# Values estimated by a neural network for real and hypothetical materials (not simulated directly)

With ML-BEEF-vdW, on RPBE's structures, we obtain for the (101) surface of TmCoSi3 [Cmmm] an adsorption energy of H by BEEF-vdW of -0.46 eV.
With an ML model of the study of adsorption in HSE06+D4 (starting from r²SCAN's structures), we obtain for the (10-10) surface of TaMo2C2 [P63/mmc] an adsorption energy of H2O by HSE06+D4 of -1.06 eV.
With ML-RPBE, we obtain for the (010) surface of HoSi2Sc3 [Cmcm] an adsorption energy of O by RPBE of -2.47 eV.
Calculations on the (11-20) surface of CaMgCdP2 [P3m1] with ML-RPBE yield an adsorption energy of C by RPBE of 4.06 eV.
With an ML model of the study of adsorption in HSE06+D4 (starting from r²SCAN's structures), we obtain for the (010) surface of ZrAuZnGa [Pmmm] an adsorption energy of CO by HSE06+D4 of -1.47 eV.
Calculations on the (010) surface of CaRhIn2 [Cmcm] with ML-BEEF-vdW, on RPBE's structures yield an adsorption energy of OH by BEEF-vdW of -1.46 eV.
With an ML model of the study of adsorption in HSE06 (starting from r²SCAN's structures), we obtain for the (110) surface of YTiZn2 [P4/mmm] an adsorption energy of H by HSE06 of -1.02 eV.
With ML-RPBE, we obtain for the (118) surface of Sm5Y2Mg3Ge5 [I4/mmm] an adsorption energy of H by RPBE of -0.93 eV.
Calculations on the (01-11) surface of PdPt2Al2 [P-3m1] with ML-RPBE yield an adsorption energy of O by RPBE of 0.11 eV.
Calculations on the (111) surface of LaNi2Ga [P4/mmm] with ML-r²SCAN yield an adsorption energy of H by r2SCAN of -0.73 eV.
Calculations on the (001) surface of BaTh2GeSi4 [Amm2] with an ML model of the study of adsorption in HSE06 (starting from r²SCAN's structures) yield an adsorption energy of H2O by HSE06 of -0.64 eV.
Calculations on the (110) surface of YCu3Al2 [Cmmm] with ML-RPBE yield an adsorption energy of H by RPBE of -0.51 eV.
With an ML model of the study of adsorption in HSE06 (starting from r²SCAN's structures), we obtain for the (0001) surface of Mo3GaSi5 [P3221] an adsorption energy of H by HSE06 of -0.35 eV.
Calculations on the (110) surface of VCrB4 [Immm] with ML-RPBE yield an adsorption energy of CO by RPBE of -1.17 eV.
With ML-RPBE, we obtain for the (211) surface of Dy3Rh4Ge13 [Pm-3n] an adsorption energy of H by RPBE of -0.07 eV.
With an ML model of the study of adsorption in HSE06+D4 (starting from r²SCAN's structures), we obtain for the (10-10) surface of Pr2O3 [P-3m1] an adsorption energy of H by HSE06+D4 of 0.38 eV.
Calculations on the (101) surface of CoPd2 [Immm] with ML-BEEF-vdW, on RPBE's structures yield an adsorption energy of O by BEEF-vdW of 0.50 eV.
With an ML model of the study of adsorption in HSE06+D4 (starting from r²SCAN+rVV10's structures), we obtain for the (120) surface of MgZn3Te4 [Pmn21] an adsorption energy of O by HSE06+D4 of 1.27 eV.
With an ML model of the study of adsorption in HSE06+D4 (starting from r²SCAN's structures), we obtain for the (01-11) surface of SnBi2S4 [R-3m] an adsorption energy of H2O by HSE06+D4 of -0.45 eV.
With ML-RPBE, we obtain for the (001) surface of Mg3Ag6Si2Sb [I4/mmm] an adsorption energy of H by RPBE of 0.29 eV.
With ML-BEEF-vdW, on RPBE's structures, we obtain for the (10-11) surface of Ni2Cr3Si [P-31m] an adsorption energy of OH by BEEF-vdW of -1.11 eV.
Calculations on the (001) surface of ZnPt5As [P4/mmm] with ML-RPBE yield an adsorption energy of N by RPBE of 0.89 eV.
With an ML model of the study of adsorption in HSE06 (starting from r²SCAN's structures), we obtain for the (0001) surface of Ti21Ge3W7N46 [R-3] an adsorption energy of O by HSE06 of 1.88 eV.
Calculations on the (10-10) surface of CuSbS3 [P-62m] with an ML model of the study of adsorption in HSE06 (starting from r²SCAN+rVV10's structures) yield an adsorption energy of H by HSE06 of -0.38 eV.